Properties predicted by machine learning (not calculations).

tetragonal Hf₃In₂Al intermetallic (P4/mmm) | ML-r2SCAN | ρ × λ (best axis): 10.0 ×10⁻¹⁶ Ω m²
ZnSi7Sc4 (P-1) | ML-r2SCAN | ρ × λ (best axis): 18.8 ×10⁻¹⁶ Ω m²
orthorhombic Sr₂NdCu₄Ge₄ (strontium neodymium copper germanide) (Pnma) | ML-r2SCAN | ρ × λ (best axis): 15.8 ×10⁻¹⁶ Ω m²
tetragonal Co₄Ir₇Os intermetallic (I4/mmm) | ML-r2SCAN | ρ × λ (best axis): 6.68 ×10⁻¹⁶ Ω m²
tetragonal Ba₃Zr₂Cr₃Os intermetallic (P4/nmm) | ML-r2SCAN | ρ × λ (best axis): 29.7 ×10⁻¹⁶ Ω m²
monoclinic Ca₄VCu₄W intermetallic (C2/m) | ML-r2SCAN | ρ × λ (best axis): 18.1 ×10⁻¹⁶ Ω m²
monoclinic Mg₁₆Ga₄Si₃SnPt₈ (C2) | ML-r2SCAN | ρ × λ (best axis): 21.8 ×10⁻¹⁶ Ω m²
orthorhombic Sr₂Cu₂Pd intermetallic (Immm) | ML-r2SCAN | ρ × λ (best axis): 14.6 ×10⁻¹⁶ Ω m²
hexagonal Ir₆In₅B₂ (iridium indium boride) (P-62m) | ML-r2SCAN | ρ × λ (best axis): 15.7 ×10⁻¹⁶ Ω m²
tetragonal ScTaCu₄Mg₂ intermetallic (I4₁/amd) | ML-r2SCAN | ρ × λ (best axis): 14.2 ×10⁻¹⁶ Ω m²
Mn2Pd2Au (C2/c) | ML-r2SCAN | ρ × λ (best axis): 16.8 ×10⁻¹⁶ Ω m²
orthorhombic Pd₃Ag₈ intermetallic (Imm2) | ML-r2SCAN | ρ × λ (best axis): 11.0 ×10⁻¹⁶ Ω m²
monoclinic Ba₆Sn₂F (barium tin fluoride) (P2₁/c) | ML-r2SCAN | ρ × λ (best axis): 133 ×10⁻¹⁶ Ω m²
Ag15Ni (P-6m2) | ML-r2SCAN | ρ × λ (best axis): 10.8 ×10⁻¹⁶ Ω m²
W3IrCo3 (Cmcm) | ML-r2SCAN | ρ × λ (best axis): 13.6 ×10⁻¹⁶ Ω m²
monoclinic NbTeF₂ (P2/m) | ML-r2SCAN+rVV10 | ρ × λ (best axis): 11.1 ×10⁻¹⁶ Ω m²
Pr3MgAl9Sn3 (R3m) | ML-r2SCAN | ρ × λ (best axis): 22.5 ×10⁻¹⁶ Ω m²
Ba6Al8Zn28Pd3Au9 (Fmmm) | ML-r2SCAN | ρ × λ (best axis): 16.5 ×10⁻¹⁶ Ω m²
rhombohedral Sc₈As₃Te₄S (R-3m) | ML-r2SCAN | ρ × λ (best axis): 18.2 ×10⁻¹⁶ Ω m²
hexagonal Ti₂AuAl₃ intermetallic (P6₃/mmc) | ML-r2SCAN | ρ × λ (best axis): 15.2 ×10⁻¹⁶ Ω m²
triclinic Y₇B₁₂MoC₄ (P1) | ML-r2SCAN | ρ × λ (best axis): 30.9 ×10⁻¹⁶ Ω m²
hexagonal La₅Sn₃Se (lanthanum tin selenide) (P6₃/mcm) | ML-r2SCAN | ρ × λ (best axis): 51.8 ×10⁻¹⁶ Ω m²
Y5Hf3W3N7 (R3m) | ML-r2SCAN | ρ × λ (best axis): 23.6 ×10⁻¹⁶ Ω m²
Ba3Fe2BiO9 (P2) | ML-r2SCAN+U | ρ × λ (best axis): 115 ×10⁻¹⁶ Ω m²